Compound; Symmetry; Functional; Static dielectric constant ε_0
Zn3GaO6; #36; ML-r2SCAN; 11.3
Ca4Al3In4Au2N9; #5; ML-r²SCAN and r²SCAN+rVV10; 19.5
Cu2SnO5; #13; ML-r²SCAN0; 12.1
GeHf2O6; P-1; ML-r²SCAN+U and HSE06; 13.6
Hg3SiTe2F6; #12; ML-r²SCAN+rVV10 and HSE06; 14.2
Mg6MnO8; #225; ML-r²SCAN+U, with HSE06's ε∞; 8.9
Ag4Hf3S8; #212; ML-r²SCAN and r²SCAN+rVV10; 15.9
Cs3NbO4; #186; ML-PBE0; 7.6
SnSiS3; P-31m; ML-HSE06; 22.7
C14H9LaN2O10; #2; ML-r2SCAN; 5.71
Li5Rh3P2O10; P1; ML-r²SCAN+U, with HSE06's ε∞; 9.9
V2B2O5; #14; ML-r²SCAN+U; 6.6
Y3GaO6; #36; ML-r2SCAN; 13.4
Ta3Cr4SbPb4O24; #102; ML-r²SCAN+U and HSE06; 19.7
RaSr3Mn4O12; #187; ML-r²SCAN+U and HSE06; 29.5
LiFe21W3O41; Cm; ML-r2SCAN; 19.7
Sr2SnVO6; P-1; ML-r²SCAN+U and HSE06; 30.7
Ac2Sc2MoO9; #4; ML-r²SCANh; 31.4
Ca3MgO4; #221; ML-r2SCAN; 27.7
CrP3O9; #14; ML-r²SCAN+U and HSE06; 5.11
Li3GaN2; Ia-3; ML-r2SCAN; 11.3
RbZrO(NO3)3; #4; ML-r²SCAN+rVV10; 5.88
SrSn3S4; #146; ML-r²SCANh; 20.9
Li3HfSbSe6; Pmna; ML-r²SCAN and r²SCAN+rVV10; 23.0
Cs2Be3S4; Ibam; ML-HSEsol; 7.5
LiPuBr4; P2/m; ML-r²SCAN and r²SCAN+rVV10; 8.3
LiMn2MoO4; #10; ML-r2SCAN; 21.7
WO(VO4); Pna21; ML-r²SCAN+U and HSE06; 27.5
KSrAsO4·8H2O; #109; ML-r2SCAN; 6.00
BaLaScHfO6; #4; ML-r2SCAN; 33.4
BaLaTaO5; #14; ML-r2SCAN; 28.4
CdNdAlO4; Cmm2; ML-HSE06; 18.1